Compound; Symmetry; Case; Theory; Remark; Result
PtK2Cl4; P4/mmm; interstitial chlorine (Cl_i) diffusion, ion charge: -1, path: the easiest; ML-r2SCAN+rVV10 on a learned potential's paths; -; migration barrier 0.77 eV
Mg(AtO3)2·H2O; P21/c; (011) surface; ML-r²SCAN; -; ionization potential 6.72 eV
Ni6CoSrGe4(1 0 0); P2_13; -; ML-RPBE; -; adsorption energy of N by RPBE 0.07 eV
NbB–ZnO (000-1) interface; -; -; ML-r2SCAN with HSE06 band edges; this method failed a lab check; electron barrier -0.01 eV